Learned estimates of DFT results for possibly hypothetical materials (not calculations):

| crystal | method | remark | electron barrier [eV] |
|---|---|---|---|
| PtZn/In2AsP(110) | ML-r2SCAN with HSE06 band edges | this method failed a lab check | -0.07 |
| Ca5Si3/zinc oxide (0001) | ML-r2SCAN with HSE06 band edges | this method failed a lab check | -0.51 |
| W5Si3 on H-terminated diamond(110) | ML-r2SCAN with HSE06 band edges | this method failed a lab check | 4.91 |
| chromium monosilicide/F-terminated diamond(111) | ML-r2SCAN with HSE06 band edges | this method failed a lab check | 0.81 |
| Hf2Ga on CdZnTe2(001) | ML-r2SCAN with HSE06 band edges | this method failed a lab check | 0.76 |
| Co2B on SiGe(110) | ML-r2SCAN with HSE06 band edges | this method failed a lab check | 0.66 |
| ScRh/H-terminated diamond(001) | ML-r2SCAN with HSE06 band edges | this method failed a lab check | 4.28 |
| Ru2B3/cadmium sulfide (10-10) | ML-r2SCAN with HSE06 band edges | this method failed a lab check | 0.18 |
| PdGa/AlGaN2(0001) | ML-r2SCAN with HSE06 band edges | this method failed a lab check | 1.92 |
| ErPt2/aluminum nitride (10-10) | ML-r2SCAN with HSE06 band edges | this method failed a lab check; 4f levels left out | 3.08 |
| LaOs2/SiGe(001) | ML-r2SCAN with HSE06 band edges | this method failed a lab check | 0.47 |
| Ti2Pd3 on AlGaN2(000-1) | ML-r2SCAN with HSE06 band edges | this method failed a lab check | 1.73 |